Surrogate-model predictions

According to ML-r²SCAN+rVV10, AlN (10-10)/BeS (100) has a work of separation of 1.96 J m⁻².
At the ML-r²SCAN+rVV10 level, Ti5Se4 (100)/Sr2PdO3 (001) (remark: this method failed a lab check: work of separation) shows a work of separation of 0.27 J m⁻².
At the ML-r²SCAN+rVV10 level, TiRe (110)/SnS (100) (remark: this method failed a lab check: work of separation) shows a work of separation of 2.87 J m⁻².
According to ML-r²SCAN+rVV10, YCu5 (10-10)/BaNb4O6 (001) has a work of separation of 2.12 J m⁻².
At the ML-r²SCAN+rVV10 level, P63/mmc Ru(0001) on Fm-3m CaSe(100) (remark: this method failed a lab check: work of separation) shows a work of separation of 1.28 J m⁻².
At the ML-r²SCAN+rVV10 level, CuSe2 (001)/Ag2SeO4 (001) (remark: this method failed a lab check: work of separation) shows a work of separation of 0.7 J m⁻².
According to ML-r²SCAN+rVV10, K2PtCl4 (201)/RbBr (100) has a work of separation of 0.2 J m⁻².
At the ML-r²SCAN+rVV10 level, a Sn (100)/Sr-terminated orthorhombic perovskite-type SrHfO3 (101) stack (remark: this method failed a lab check: a work of adhesion's change between two substrates) shows a work of separation of 0.78 J m⁻².